Predictions of a model fitted to DFT for possibly hypothetical materials (not calculations).

Mg₃V on amorphous SiO₂; ML-r2SCAN meta-GGA (remark: a learned potential made the glass; this method failed a lab check); effective work function (EWF) 3.4 eV
BaAg₅Si₃ (Pnma, orthorhombic); ML-r2SCAN meta-GGA; estimated band-gap energy 0.0 eV